a-HfAlSiOxNy (Hf:Al:Si = 52:31:17, O:N = 74:26); ML-r2SCAN (remark: a learned potential made the glass); zero-frequency dielectric constant: 14.9
La7MnPt4 (space group Cm); ML-r2SCAN; free-carrier plasma frequency: 1.93 eV
La3Co2Pt4Rh2 (12-32) (space group R-3m); ML-PBEsol; surface formation energy: 1.63 J m-2
NaInS2(10-14)/germanium monosulfide (100) stack; ML-r2SCAN+rVV10 with HSE06 band edges; valence band offset (film relative to the substrate): -1.17 eV